Estimates, from a fitted model

# ML-estimated lattice constant c [Å]; ML-estimated Debye temperature [K]; ML-estimated elastic modulus E [GPa]; ML-estimated polycrystalline shear modulus [GPa]; ML-estimated highest phonon frequency [cm⁻¹]
InPtCr (space group P63/mmc) | 5.22 240 115 42 201
LiCrF6 (space group P-4c2) | 11.60 310 34.9 15 708
Ti0.94Sb0.06O2 (space group P42/mnm) | 4.865 740 276 110 837
MnSnSO6 (space group P321) | 6.92 390 84 34 1129
Pd5MnO (space group P4/mmm) | 7.23 280 151 55 323
EuCN2 (europium carbodiimide) (space group R-3c) | 11.72 280 67 26 1655
HgAu2Cl8 (space group P4/mcc) | 11.69 120 17.1 6.5 397
Y10P6Sn3 (space group P42/mnm) | 11.71 330 116 47 308
AgBSb2 (space group I-42d) | 10.42 210 67 25 501
RbCd4P3 (space group R-3m) | 17.50 220 53 20 268
KInSi2S6 (space group R-3m) | 17.74 250 36.6 14 592
Y2STe2 (space group P-3m1) | 10.75 230 65 26 262
BaH2Zn3P2O10 (space group R-3m) | 14.66 400 98 38 2302
CrNiP0.2As0.8 (space group P-62m) | 4.156 360 173 66 347
LaNd2Mn10 (space group I4/mmm) | 7.21 280 103 40 268
Li2BaGe0.99Si0.01S4 (space group I-42m) | 8.12 300 55 22 471
Ba2Rb2Sb2O (space group I4/mmm) | 21.17 160 33.7 14 333
Hf(MnAl)6 (space group P6/mmm) | 7.13 520 213 90 405
Ti4.922Ge2.173Ga0.1812Al0.7248 (space group P63/mcm) | 5.10 450 196 77 417
K3In2Br5.91I3.09 (space group P-3m1) | 11.47 120 14.3 5.5 231
KMg4 (space group I4/mmm) | 11.02 300 30.6 13 268
BaCsH3Ni (space group P63/mmc) | 7.68 180 29.0 11 1100
Ag3AuSe3 (space group P42/mnm) | 6.99 140 31.6 11 230
NdFeGe (space group P4/nmm) | 7.05 280 105 40 249
TbCo3Si3 (space group P63/mmc) | 8.17 500 241 90 448
TbGa3B4O12 (space group R32) | 7.92 590 191 72 1343
P3Pd6.5Ni0.5 (space group R3) | 6.18 230 89 31 366
Ag3Ge4 (space group R-3m) | 26.34 230 66 24 220
Na3Zn3GaAs4 (space group P63mc) | 8.94 270 56 22 261
SrPr0.2La0.8CoO4 (space group I4/mmm) | 14.68 420 172 69 691
TbCo4B4 (space group P42/nmc) | 6.48 590 305 120 731
Co2.82In0.18Sn2S2 (space group R-3m) | 15.92 340 144 56 392